Approximate values from a learned model for possibly hypothetical materials (not calculations)

At the ML-RPBE level, the (0001) surface of Fe₆Co in R3̄ shows a RPBE Ead(CO) of -1.53 eV.
At the ML-r2SCAN meta-GGA level, Zr3RhN in Cmcm shows a Drude plasma energy ħΩ_p of 3.08 eV.
According to ML-r²SCAN+rVV10, orthorhombic Ag₃Sn(001) on top of orthorhombic SiSe₂(110) (remark: this method failed a lab check) has an ideal work of separation (W_sep) of 0.27 J/m².
According to ML-r2SCAN meta-GGA, the HfW₂/3C-SiC(110) metal-semiconductor junction has an interface energy of 1.93 J/m².
At the ML-r²SCAN+rVV10 level, hexagonal AuSn(0001) on top of orthorhombic RuGa₂(010) (remark: this method failed a lab check) shows an ideal work of separation (W_sep) of 2.30 J/m².
According to ML-r2SCAN meta-GGA, Sr₂PdAl₂ in Immm has a formation energy of -0.44 eV per atom.
At the ML-r2SCAN meta-GGA level, the (0 1 0) surface of SrLaGa₄ in Immm shows a work function φ of 2.80 eV.
According to ML-r2SCAN meta-GGA, AuIr on amorphous Al2O3 (remark: a learned potential made the glass) has an unrelaxed W_sep of 0.62 J/m².
According to ML-r2SCAN meta-GGA, Tl in Ti at 400 K has a Gibbs energy of GB segregation of -0.35 eV.
According to ML-r²SCAN with HSE06's shift, (HfO₂)₀.₅₂₅(Al₂O₃)₀.₁₁₇(ZrO₂)₀.₂₁₂(SiO₂)₀.₁₄₅ glass (remark: a learned potential made the glass; this method failed a lab check) has a predicted Tauc band gap of 5.50 eV.
At the ML-r²SCAN+D4 level, the (110) surface of CsHf3Zr6CO19 in P1 shows an ionization potential (IP) of 4.73 eV.
At the ML-HSE06 with spin–orbit coupling level, the junction between AlAs and InₓAl₁₋ₓP (x = 0.6875) on a (001) Al₀.₉₃₇₅Ga₀.₀₆₂₅As substrate (remark: this method failed a lab check) shows a valence-band offset (first layer minus the second layer) of 0.02 eV.
According to ML-r2SCAN meta-GGA, Ti₃H₃Pd₄Au₉ in R3̄c has a Drude plasma energy ħΩ_p of 2.97 eV.
According to ML-r²SCAN+rVV10, Si₀.₈₆Mg₀.₁₄O₀.₁₅₅N₁.₁₃₇ glass (remark: a learned potential made the glass) has a mass density (ρ) of 2.98 g/cm³.
At the ML-r²SCAN with HSE06 band edges level, Hᵢ in RhSnS in P2₁/c (remark: further charges may be stable) shows a transition level ε(0/1+) measured from the VBM of 0.46 eV.
According to ML-HSE06 with spin–orbit coupling, the junction between Hg₀.₅₆₂₅Mg₀.₄₃₇₅S₀.₇₅Te₀.₂₅ and InₓAl₁₋ₓSb (x = 0.4375) on a (001) InP substrate (remark: this method failed a lab check) has a valence-band offset (first layer minus the second layer) of -1.34 eV.